Surrogate-model predictions

{"compound": "CaAl4O7(100) covered by LuRh2(111)", "method": "ML-estimated r2SCAN+rVV10", "remark": "this method failed a lab check: work of separation", "work of separation [J/m²]": 1.8}
{"compound": "Ti2AlN(10-10) covered by YSb(100)", "method": "ML-estimated r2SCAN+rVV10", "work of separation [J/m²]": 1.1}
{"compound": "Li3Sb(100) covered by Ni3S2(10-11)", "method": "ML-estimated r2SCAN+rVV10", "remark": "this method failed a lab check: work of separation", "work of separation [J/m²]": 1.1}
{"compound": "CrI3(0001) covered by PdGe(011)", "method": "ML-estimated r2SCAN+rVV10", "remark": "this method failed a lab check: work of separation", "work of separation [J/m²]": 0.4}
{"compound": "Pm-3m ScPt3(100) on R-3m NaYS2(0001)", "method": "ML-estimated r2SCAN+rVV10", "remark": "this method failed a lab check: work of separation", "work of separation [J/m²]": 0.5}
{"compound": "Ti3AlC2(0001) covered by Ni2Ge(100)", "method": "ML-estimated r2SCAN+rVV10", "work of separation [J/m²]": 4.1}
{"compound": "Pnnm CuSe2(010) on Pbcn V2C(010)", "method": "ML-estimated r2SCAN+rVV10", "work of separation [J/m²]": 2.9}
{"compound": "Pm-3m Sr3BiN(110) on Fm-3m K2Pt(110)", "method": "ML-estimated r2SCAN+rVV10", "work of separation [J/m²]": 0.7}